Estimates, from a fitted model

Columns: ML-estimated atomic volume [Å³/atom]; ML-estimated Debye characteristic temperature [K]; ML-estimated Young's modulus [GPa]; ML-estimated melting point T_m [K]; ML-estimated formation enthalpy [eV/atom]
B5 Br1 La1 S11: 22 252 33.1 896 -0.82
Cs2 H6 O12 Zr1: 13.3 235 24.9 644 -1.17
La1 O14 Sb5: 12.8 415 150 1571 -1.90
P2/c KZnH2Se2ClO6: 14.9 259 36.3 693 -1.27
NdFeSi2O7: 11.8 524 159 1648 -3.01
Eu0.8Ho0.2Bi2IO4: 18.4 233 81 1382 -1.96
Ba1 Ge3 O9 Pd1: 14.4 360 97 1450 -1.89
As5 Nd1 O14: 13.3 387 92 1173 -1.79
Co4 Mn1 N2 O12 Te4: 13.7 306 77 1107 -1.11
F6 Na1 Tl2 Y1: 17.0 224 45.9 960 -3.02
CsGa(CN)4: 23 156 13.4 458 0.00
Pb1 S4 Sn1 Tl2: 27 149 30.6 907 -0.46
Pr3 Tm1: 33 155 44.2 1245 -0.07
orthorhombic Ge6 Mg2 Na2 O15 (Cmce, #64): 12.2 469 112 1422 -2.21
Al7 Co2 Mg3: 16.3 503 140 1157 -0.26
Cs2 K2 O17 Tm10: 15.8 339 132 2190 -3.50
Al3 B1 Zn1: 14.5 481 136 986 -0.07
Mg0.1Ni0.9Mn2O4: 10.4 498 152 1731 -1.88
Ba1 Dy1 Se6 Si2: 27 204 46.3 1353 -1.36
AgAu0.97Mn0.03SeF: 19.2 125 26.2 719 -0.58
Cd13 Li1: 21 195 56 591 -0.04
F6 Fe1 Y1: 15.2 347 62 1121 -3.45
orthorhombic Ag1 Cl3 Rb2 (Pnma, #62): 31 157 19.8 697 -1.71
As4 Mn3 Na4 S15: 23 230 30.2 766 -0.64